Estimates from a network trained on simulations:

ML-r²SCAN gives the a-HfO2–LaSr interface (remark: a learned potential made the glass; this method failed a lab check) an effective work function of 3.2 eV.

ML-r²SCAN predicts that monoclinic K3La(PO4)2 (P21) (remark: without LO-TO splitting) has a highest zone-center phonon of 1099 cm⁻¹.

ML-r²SCAN gives an isolated N solute atom in tetragonal tin (Sn) (I41/amd) a heat of solution from its element of 2.2 eV.

ML-r2SCAN+rVV10 gives P6/mmm TaB2(10-12) on a Pm-3m HfRu(100) substrate (remark: this method failed a lab check) a work of separation of 5.2 J/m².

ML-r²SCAN gives Ti5VSnSb (Pmm2) a shear modulus of 50 GPa.

ML-r²SCAN gives the (121) face of tetragonal RhSe4 (I4/m) a work function of 5.1 eV.

ML-r2SCAN+U predicts that triclinic C13H13BrO3S (P-1) (300 K) has an isotopically pure lattice thermal conductivity of 1.3 W/(m K).

ML-r²SCAN predicts that amorphous SiO2/HfO2 with an oxide layer of 50% Ba and 50% La, at 3.6×10¹⁴ cations/cm² (remark: a learned potential made the glass; this method failed a lab check; the HfO2 is largely crystalline) has a threshold shift of -1.06 V.

ML-r²SCAN predicts that tetragonal Ti2SO6 (P42/mnm) has a bulk modulus of 201 GPa.

ML-HSE06 with spin–orbit coupling predicts that InAlAs (12.5% In)/InGaSb (31.25% In), coherently strained to (001)-oriented In0.5Al0.5P (remark: this method failed a lab check) has a hole barrier from the first layer into the second of -1.7 eV.

ML-r2SCAN+rVV10 with HSE06 band edges gives Pbca ZnAs(001)/P42/mnm SnO2(110) a valence offset (film less substrate) of 3.1 eV.

ML-r2SCAN+rVV10 predicts that tetragonal RbBaUS4 (I4mm) has an electron effective mass of 5 electron masses.